These calculated values have been blurred a little, so none is exact

zinc-blende SiGe in F-43m, Sn in place of one Ge atom beside As replacing a Si atom, an ordered alloy
functional: approximate HSE06
remark: As_Si–Sn_Ge(+1) can rearrange into a lower defect; Sn_Ge(0) can rearrange into a lower defect
binding energy (positive if they attract) (As_Si(+1) + Sn_Ge(0) → As_Si–Sn_Ge(+1)): 0.3 eV

monoclinic HfO2 in P21/c, empty Hf lattice site adjacent to a vacancy on the O sublattice
functional: approximate HSE06
remark: v_Hf–v_O(-4) may not be converged
-3/-4 charge-state transition energy above the VBM: 5.92 eV

bulk hexagonal BN, single Al atom replacing B directly beside one O atom in place of a host N atom
functional: approximate HSE06
binding energy (positive if they attract) (Al_B(-1) + O_N(0) → Al_B–O_N(-1)): 3.09 eV

alpha-quartz SiO2 in P3221, Sn at a site normally held by Si adjacent to the F-on-O substitution
functional: approximate HSE06
remark: the host may rearrange around F_O(0)
binding energy (positive if they attract) (F_O(0) + Sn_Si(0) → F_O–Sn_Si(0)): 2.17 eV

Ga2O3 in C2/m, P migration by the interstitial mechanism, β-phase, charge +5
functional: approximate HSE06
remark: In r2SCAN a form with the displaced host atom further from the guest, or the host further rearranged, lies up to 0.2 eV below the lowest compact form
hopping barrier for long-range diffusion (along [0 1 0]): 2.33 eV

rutile GeO2 in P42/mnm, nearest-neighbour configuration of an empty Ge lattice site and the Sb_Ge substitutional defect
functional: approximate HSE06
remark: the host may rearrange around Sb_Ge–v_Ge(0)
0/-2 charge-state transition energy above the VBM: 0.96 eV

fluorite CaF2, nearest-neighbor pair of a F interstitial and an Y_Ca substitution
functional: approximate HSE06
transition level above valence band (+1/0): 1.51 eV

diamond, 1NN complex of an empty C lattice site with Ge substituting for C
functional: approximate HSE06
defect-pair binding energy for Ge_C(0) + v_C(-2) → Ge_C–v_C(-2): 8.13 eV

cubic Y2O3, nearest-neighbour pair of an interstitial O atom and substitutional Si on the Y site
functional: approximate HSE06
binding energy (positive if they attract) (Fermi level at mid-gap): 1.21 eV

silicon, Sb occupying one Si site and Au occupying one Si site side by side
functional: approximate HSE06
binding energy of the pair in charge state -1: 1.27 eV

4H-SiC in P63mc, Ga_Si-C_i complex
functional: approximate HSE06
binding energy (positive if they attract) (Fermi level at the conduction band's bottom): -0.97 eV

rhombohedral LaAlO3 in R-3c, complex of one N atom in place of a host O atom and Ca on the La sublattice at nearest-neighbour separation
functional: approximate HSE06
binding energy of the complex formed via Ca_La(-1) + N_O(+3) → Ca_La–N_O(+2): 0.69 eV

GaP in F-43m, interstitial Ni in charge state 0, zinc-blende
functional: approximate HSE06
migration barrier (in all three dimensions): 0.82 eV

monoclinic ZrO2, germanium at a zirconium site paired with germanium in place of one zirconium atom
functional: approximate HSE06
stabilization energy of the pair in Ge_Zr(0) + Ge_Zr(+1) → Ge_Zr–Ge_Zr(+1): 0.93 eV

wurtzite GaN, As on N's site next to a vacancy of N
functional: approximate HSE06
binding energy (positive if they attract) (As_N(0) + v_N(+3) → As_N–v_N(+3)): 0.64 eV

Hf0.5Zr0.5O2 in hafnia's polar orthorhombic form, with Hf and Zr in alternate (001) planes, Si atom occupying a Hf site beside Mg substituting for Hf
functional: approximate HSE06
remark: the host may rearrange around Mg_Hf–Si_Hf(+1); a lower state of Mg_Hf–Si_Hf(+1) may be missing; the host may rearrange around Mg_Hf(0)
binding energy of the +1 complex: 1.25 eV

α-Al2O3 in R-3c, Cl_O substitution paired with substitutional N on the O sublattice
functional: approximate HSE06
complex binding energy for total charge +2: 0 eV

wurtzite AlN, one N atom in an interstitial position and O on the N sublattice on neighbouring sites
functional: approximate HSE06
remark: O_N–N_i(+3) is lower with its parts further apart; the host may rearrange around O_N–N_i(+3); O_N–N_i(+2) is lower with its parts further apart; the host may rearrange around O_N–N_i(+2)
E_C − ε(+3/+2): 5.45 eV

zinc-blende CdTe in F-43m, complex of Ag on the Cd site and In on the Cd site
functional: approximate HSE06
binding energy with the Fermi level at the valence band's top: 0.05 eV

InGaZnO4 in P2/m, single Sn atom replacing Ga directly beside a single Li atom replacing Zn, an ordered alloy
functional: approximate HSE06
binding energy of the +1 complex: 0.23 eV

rock-salt MgO, F-on-O substitution adjacent to F substituting for O
functional: approximate HSE06
+2/0 level below the conduction band minimum: 1.15 eV

hafnon, HfSiO4, Ti_Hf-V_Si pair
functional: approximate HSE06
remark: the host may rearrange around Ti_Hf–v_Si(+1); a lower state of Ti_Hf–v_Si(+1) may be missing; Ti_Hf–v_Si can rearrange into a lower defect
E(+1/-1) − E_VBM: 2.63 eV

ZnO in P63mc, Sc on the Zn site paired with a Zn vacancy, q = -1, wurtzite
functional: approximate HSE06
rate-limiting migration barrier (within the (0 0 1) plane): 0.98 eV

hexagonal La2O3, vacancy left by a missing La atom in the first coordination shell of substitutional Y on the La site
functional: approximate HSE06
remark: the host may rearrange around Y_La–v_La(-1)
(-1/-3) level measured from the valence band maximum: 1.7 eV

InP, Ga interstitial, q = +1, zinc-blende
functional: approximate HSE06
energy barrier for diffusion (excluding formation) (in all three dimensions): 0.94 eV

zinc-blende ZnSe, substitutional N on the Se site directly beside one H atom in an interstitial position
functional: approximate HSE06
energy gain upon N_Se(-1) + H_i(+1) → N_Se–H_i(0): 2.35 eV